Machine-learning estimates for real and hypothetical materials (not calculations).

We ran ML-r2SCAN on NaSr3SbO6 (R-3c) and found that its lattice vibrational free energy at 1000 K is -265 meV atom⁻¹.
When Li2CdSiSe4 (Pmn21) is calculated with ML-r2SCAN, the lattice vibrational free energy at 1000 K is -379 meV atom⁻¹.
We ran ML-r2SCAN+rVV10 on Cs3Ba2US6 (C2/m) and found that its lattice vibrational free energy at 1000 K is -472 meV atom⁻¹.
We ran ML-r2SCAN on AcInIrO6 (P-31c) and found that its lattice vibrational free energy at 1000 K is -256 meV atom⁻¹.
We ran ML-r2SCAN on CaSc2SiO6 (R3) and found that its lattice vibrational free energy at 1000 K is -165 meV atom⁻¹.
We ran ML-r2SCAN on Y2Al3Fe2 (C2/m) and found that its lattice vibrational free energy at 1000 K is -350 meV atom⁻¹.
We ran ML-r2SCAN on Sr14Ag9Ir7SO46 (P-1) and found that its lattice vibrational free energy at 1000 K is -282 meV atom⁻¹.
When Mg3Ge (P-4m2) is calculated with ML-r2SCAN, the lattice vibrational free energy at 1000 K is -381 meV atom⁻¹.
We ran ML-r2SCAN on Bi3(TeO6)(YO3) (P63) and found that its lattice vibrational free energy at 1000 K is -274 meV atom⁻¹.
We ran ML-r2SCAN on Ca2MgMoO6 (P21/c) and found that its lattice vibrational free energy at 1000 K is -205 meV atom⁻¹.
We ran ML-r2SCAN+rVV10 on Al10InAs4P7 (Pm) and found that its lattice vibrational free energy at 1000 K is -276 meV atom⁻¹.
When TiZnRuO5 (P42/mnm) is calculated with ML-r2SCAN, the lattice vibrational free energy at 1000 K is -202 meV atom⁻¹.
When Ni12In3Sb (P4/mmm) is calculated with ML-r2SCAN, the lattice vibrational free energy at 1000 K is -370 meV atom⁻¹.
When cadmium thioaluminate (CdAl2S4) (I-4) is calculated with ML-r2SCAN+rVV10, the lattice vibrational free energy at 1000 K is -309 meV atom⁻¹.
We ran ML-r2SCAN+rVV10 on Ga5Ag3HgGeTe3S9 (P1) and found that its lattice vibrational free energy at 1000 K is -417 meV atom⁻¹.
We ran ML-r2SCAN+rVV10 on Zn3In2TeAs4P2 (Imm2) and found that its lattice vibrational free energy at 1000 K is -408 meV atom⁻¹.
When As3O7 (C2/c) is calculated with ML-r2SCAN+U, the lattice vibrational free energy at 1000 K is -182 meV atom⁻¹.
When Ag2ZnGeTe3S (P4/m) is calculated with ML-r2SCAN+rVV10, the lattice vibrational free energy at 1000 K is -497 meV atom⁻¹.
We ran ML-r2SCAN on SrCa2BaF8 (P-1) and found that its lattice vibrational free energy at 1000 K is -321 meV atom⁻¹.
We ran ML-r2SCAN on Ag3Sr2C6O6N6F (P63/m) and found that its lattice vibrational free energy at 1000 K is -175 meV atom⁻¹.
We ran ML-r2SCAN on DyGa5 (P21/m) and found that its lattice vibrational free energy at 1000 K is -456 meV atom⁻¹.
When Ba5YGa2B3O14 (Pc) is calculated with ML-r2SCAN, the lattice vibrational free energy at 1000 K is -230 meV atom⁻¹.
When CsMgAs (P4/nmm) is calculated with ML-r2SCAN+rVV10, the lattice vibrational free energy at 1000 K is -462 meV atom⁻¹.
When Rb2(AsH3)4SO4 (P-421c) is calculated with ML-r2SCAN+rVV10, the lattice vibrational free energy at 1000 K is -106 meV atom⁻¹.